Surrogate-model predictions

film of Al(111) on La-terminated La2SiO5(010); ML-predicted r2SCAN+rVV10 (remark: this method failed a lab check: a work of adhesion's change between two substrates); reversible work per unit area to separate the interface into two free surfaces: 1.32 J/m2
HfB2(0001) [P6/mmm]/TlBr(110) [Pm-3m]; ML-predicted r2SCAN+rVV10 (remark: this method failed a lab check: work of separation); work per unit area to separate the interface into two free surfaces: 1.72 J/m2
FeCo(110) [Pm-3m]/ZnSiAs2(101) [I-42d]; ML-predicted r2SCAN+rVV10 (remark: this method failed a lab check: work of separation); work per unit area to separate the interface into two free surfaces: 1.99 J/m2
YbPd(110) [Pm-3m]/Sc2Te3(001) [Fddd]; ML-predicted r2SCAN+rVV10 (remark: this method failed a lab check: work of separation); work per unit area to separate the interface into two free surfaces: 1.23 J/m2
CoAl(110) [Pm-3m]/Hf(10-10) [P63/mmc]; ML-predicted r2SCAN+rVV10; work per unit area to separate the interface into two free surfaces: 4.04 J/m2
Rh2P(110) [Fm-3m]/Bi3Se4(0001) [R-3m]; ML-predicted r2SCAN+rVV10; work per unit area to separate the interface into two free surfaces: 1.3 J/m2
Fm-3m Al(110) on I4/m Nb5Se4(110); ML-predicted r2SCAN+rVV10; work per unit area to separate the interface into two free surfaces: 1.19 J/m2
TlI(010) [Cmcm]/MoTe2(0001) [P63/mmc]; ML-predicted r2SCAN+rVV10; work per unit area to separate the interface into two free surfaces: 0.29 J/m2